Machine-learning estimates, not calculations

3C-SiC (space group F-43m), complex of sulfur replacing a carbon atom and a Li_i interstitial by surrogate HSE06 → binding energy (positive if they attract) (Fermi level at mid-gap) -0.96 eV
monoclinic HfO2, scandium substituting for hafnium beside a Mo_Hf substitution by ML-predicted HSE06 → fixed-charge binding energy for Mo_Hf(+1) + Sc_Hf(-1) → Mo_Hf–Sc_Hf(0) 0.29 eV
diamond cubic Si (space group Fd-3m), interstitial Fe next to interstitial vanadium (V, which isn't a vacancy) by ML-HSE06 → complex binding energy (positive means attraction) for Fe_i• + vanadium_i• ⇌ (Fe_i–vanadium_i)•• 0.24 eV
wurtzite GaN, Mn_Ga substitution paired with interstitial Cu by ML-HSE06 → association energy for Mn_Ga(-1) + Cu_i(+1) → Mn_Ga–Cu_i(0) 1.06 eV
InGaZnO4 (space group P2/m), complex of substitutional Zr on the Ga site and substitutional B on the Ga site at nearest-neighbour separation, an ordered alloy by surrogate HSE06 → binding energy (positive if they attract) (Fermi level at the valence band's top) 0 eV
α-Al2O3, nearest-neighbour pair of Mg substituting for Al and a single F interstitial by estimated HSE06 → neutral binding energy 1.11 eV
β-Ga2O3, nearest-neighbor pair of a carbon interstitial and germanium replacing a gallium atom by ML-predicted HSE06 → binding energy (positive if they attract) (Ge_Ga(+1) + C_i(+1) → Ge_Ga–C_i(+2)) -0.47 eV
β-Si3N4 (space group P63/m), one S atom in place of a host N atom as a nearest neighbour of Re on the Si sublattice by ML-predicted HSE06 → neutral complex dissociation energy 2.25 eV
bulk hexagonal BN, Sc on B's site next to interstitial Be by surrogate HSE06 → binding energy with the Fermi level at the conduction band's bottom 1.42 eV